These notes report only estimates from a machine-learned model of what the named methods would give, not calculations or measurements. Some random noise has been added.

The estimated DFT-r2SCAN segregation energy (energy change on moving the dopant from inside the semiconductor to its most stable interface site) for interstitial zirconium at the interface of Yb (fcc) on Ge(110) (remark: an idealized interface) is -2.3 eV.
According to estimated DFT-r2SCAN, the interfacial dopant segregation energy for the aluminum interstitial located at the Si(111)/Ga (α-gallium) boundary (remark: an idealized interface) equals -2.30 eV.
Within the estimated DFT-r2SCAN approximation, the minimum segregation energy (interface minus semiconductor interior, at the most favourable site) for antimony at a site normally held by Ge at the buried interface of Ru-covered Ge(111) (remark: an idealized interface) takes the value about -1.1 eV.
What does estimated DFT-r2SCAN give for the minimum segregation energy (interface minus semiconductor interior, at the most favourable site) of carbon occupying one Ge site at the buried interface of Hf5Si3 (Mn5Si3 type)-covered Ge(111) (remark: an idealized interface)? about -2.7 eV.
Going by estimated DFT-r2SCAN, the dopant segregation energy (positive if the dopant prefers the semiconductor interior to every interface site) for an interface between ScGe and Ge(001) containing magnesium occupying one Ge site (remark: an idealized interface) should be about -1.6 eV.
Estimated DFT-r2SCAN predicts the best-site segregation energy for the Zr_i defect at the interface between IrSi and SiGe(110) (remark: an idealized interface) to be about -2.89 eV.
Going by estimated DFT-r2SCAN, the segregation energy per atom (most stable interface position minus a position inside the semiconductor) for the indium-on-Si substitution at an interface site in the a-Ta0.6Si0.4O2.3/Si(001) stack (remark: an idealized interface; a learned potential made the glass) should be -0.13 eV.
The interface segregation energy (referenced to the dopant inside the semiconductor, negative if the best interface site attracts it) obtained with estimated DFT-r2SCAN for a single carbon atom replacing Si at the junction of IrSn and Si(001) (remark: an idealized interface) is about -0.7 eV.
According to estimated DFT-r2SCAN, the segregation energy (dopant energy at the best interface site minus that inside the semiconductor) for a single aluminum interstitial at the interface of Ge(001) with an overlayer of V3Si (remark: an idealized interface) equals -3.05 eV.
The segregation energy (final minus initial energy as the dopant leaves the semiconductor interior for the best interface site) for the Na/Si(110) interface with the Cr_i defect (remark: an idealized interface), according to estimated DFT-r2SCAN, is -1.7 eV.
The short answer is that the estimated DFT-r2SCAN solute segregation energy (energy with the dopant at its preferred interface site less that with it in the semiconductor) for phosphorus substituting for Si at the Si(111) face beneath a layer of Cu (remark: an idealized interface) is -1.0 eV.
Estimated DFT-r2SCAN | one nickel atom in an interstitial position in the interfacial region of LaZn/Si(001) (remark: an idealized interface) | segregation energy | about -2.2 eV
Density functional theory with estimated DFT-r2SCAN puts the interfacial segregation energy (energy at the preferred interface site, taking the semiconductor interior as zero) for the Al_i defect in the interfacial region of Au (fcc)/Si(001) (remark: an idealized interface) at -3.12 eV.
For a single hydrogen interstitial at the junction of Lu3Si5 (AlB2 type with ordered vacancies) and Si(111) (remark: an idealized interface), the solute segregation energy (energy with the dopant at its preferred interface site less that with it in the semiconductor) expected from estimated DFT-r2SCAN is -1.52 eV.
Evaluating the interface segregation energy (lowest-energy interface site minus semiconductor bulk site) for the Te_Si substitutional defect at the interface that SiGe(110) forms with PtGa2 (fluorite type) (remark: an idealized interface) with estimated DFT-r2SCAN gives -2.1 eV.
